Rough figures, taken from calculations and perturbed at random

Crystal	Space group	System	Functional	Remark	Result
beta-gallia	-	Zn-Ca pair (Zn_Ga–Ca_Ga)	approximate HSE	-	pair binding energy (positive = bound) for (Ca_Ga-Zn_Ga)⁻² formed from Ca_Ga⁻¹ + Zn_Ga⁻¹ -0.48 eV
wurtzite gallium(III) nitride	P6₃mc	In-Ca pair (In_Ga–Ca_Ga)	approximate HSE	-	pair binding energy (positive = bound) for (Ca_Ga-In_Ga)⁺¹ formed from Ca_Ga⁺¹ + In_Ga⁰ -0.05 eV
monoclinic HfO2	P21/c	Ti on Hf's site next to interstitial F	approximate HSE	the host may rearrange around Ti_Hf–F_i(0); Ti_Hf–F_i can rearrange into a lower defect	transition level ε(-1/0) measured from the VBM 1.85 eV
low quartz (silicon dioxide)	-	N-Hf pair (N_O–Hf_Si)	approximate HSE	-	pair binding energy (positive = bound) for (Hf_Si-N_O)⁻¹ formed from Hf_Si⁰ + N_O⁻¹ -0.38 eV
orthorhombic yttrium trifluoride	-	He diffusing interstitially, q = 0	approximate r²SCAN	-	E_mig along [0 1 0] 0.49 eV
InGaZnO4	P2/m	Li on Zn's site next to Zn on Ga's site, an ordered alloy	approximate HSE	-	transition level ε(-2/-1) measured from the VBM 1.11 eV
bixbyite indium sesquioxide	-	F-Mo pair (Fᵢ–Mo_In)	approximate HSE	-	transition level ε(0/+1) measured from the VBM 2.94 eV
diamond cubic silicon	-	Si-Bi pair (Siᵢ–Bi_Si)	approximate HSE	-	pair binding energy (positive = bound) for p-type limit, EF = Ev -0.71 eV
theta-Al2O3	C2/m	vacancy of Al next to interstitial H	approximate HSE	-	transition level ε(-1/0) measured from the VBM 0.97 eV
zinc-blende GaSb	F-43m	Be on Ga's site next to Ga on Sb's site	approximate HSE	Ga_Sb(0) may not be converged	pair binding energy (positive = bound) for neutral pair from neutral constituents 0.16 eV
bulk 2H-tungsten disulphide	-	Ti diffusing interstitially, q = +1, unpaired electrons: 3	approximate r²SCAN	-	migration energy for two-dimensional diffusion in the (0 0 1) plane 0.65 eV
ordered Hf₀.₅Zr₀.₅O₂	Pc	Ta-Al pair (Ta_Hf–Al_Hf), alloy with ordered site occupancy	approximate HSE	-	transition level ε(-2/-1) measured from the VBM 5.41 eV
zinc-blende CdTe	F-43m	vacancy of Te next to interstitial H	approximate HSE	-	transition level ε(-1/+1) measured down from the CBM 0.18 eV
wurtzite aluminum nitride	-	N-N pair (Nᵢ–Nᵢ)	approximate HSE	-	transition level ε(0/+1) measured from the VBM 2.59 eV
zinc-blende InP	F-43m	P on In's site next to Se on P's site	approximate HSE	-	transition level ε(+1/+2) measured from the VBM 0.26 eV
monoclinic zirconium oxide	-	Ti diffusing interstitially, q = +4	approximate HSE	-	E_mig along [1 0 1] 1.97 eV